Note: every value here is a machine-learned estimate of the named method's result; none was calculated or measured. Some random noise has been added.

The complex binding energy for neutral pair from neutral constituents (positive = bound) obtained with surrogate HSE06 for the Cd–Si complex (Cd<sub>Sn</sub>–Si<sub>O</sub>) in tetragonal stannous oxide is about 1.1 eV.
In this work, the interfacial work of separation (both surfaces relaxed, impurity retained by the one that binds it more strongly) for the Ag(111)/RuO2(110) (rutile structure) interface after the addition of 3.4e14 atoms/cm² of sulfur (remark: not checked against measurements) at the surrogate r2SCAN level is 0.8 J m-2.
For a C–Pd defect pair (C_Ge–Pdᵢ) in Ge, the Eb (neutral pair from neutral constituents, isolated defects minus complex) expected from surrogate HSE06 is 0.41 eV.
Property: interface segregation energy; system: the Fe_i defect located at the Ge(110)/AuCu boundary (remark: an idealized interface); surrogate r2SCAN value: -2.1 eV.
For P on O's site next to Pt on Sn's site in rutile SnO2 (P42/mnm), the binding energy (positive if they attract) (between neutral defects) expected from surrogate HSE06 is about 2.1 eV.
The surrogate HSE06 functional places the capture energy (drop in energy on adding one neutral interstitial to the neutral cluster) for an interstitial silver atom added to the Sn3V complex in diamond-cubic germanium at about 2.21 eV.
For the E$_{b}$ (neutral pair from neutral constituents, isolated defects minus complex) for the Na–Al complex ($\mathrm{Na_{i}}$–$\mathrm{Al_{i}}$) in diamond-cubic germanium, the surrogate HSE06 value is 1.0 eV.
Note on the CoSi/Ge(111) heterointerface hosting palladium at an interstitial site (remark: an idealized interface): interfacial segregation energy with surrogate r2SCAN is about -1.7 eV.
We consider a layer of Cu3Au(111) on a substrate of TiSi2(111) (C49 structure) with sulfur at an areal density of 10.9 nm^-2 sandwiched between them (remark: this method has passed no lab check, and failed one on pairs that react), for which the surrogate r2SCAN+rVV10 work of separation is 1.0 J m-2.
The surrogate HSE06 data give the binding energy (positive if they attract) (between neutral defects) for the C_O–Fe_Ti complex in rutile TiO2 as 2.3 eV.
As for Mg on Si's site next to Nb on Ge's site in zinc-blende SiGe (F-43m, an ordered alloy), the binding energy (positive if they attract) (between neutral defects) with surrogate HSE06 comes out at 2.0 eV.
If you need the impurity-modified work of separation for the Cu(111)/Al2O3(11-20) (corundum structure) junction incorporating sulfur at an areal density of 7.5 nm^-2 (remark: not checked against measurements), surrogate r2SCAN gives about 0.0 J m-2.
At the surrogate HSE06 level, the Eb (energy released on pairing) for neutral pair from neutral constituents for the Sb-vacancy pair (SbGa–VGa) in beta-Ga2O3 (#12) is 5.2 eV.
Density functional theory with surrogate HSE06 puts the pairing energy for neutral defects (positive means attraction) for the complex formed by a hafnium vacancy and a gallium substitutional on silicon in zircon-type hafnium silicate at about 0.3 eV.
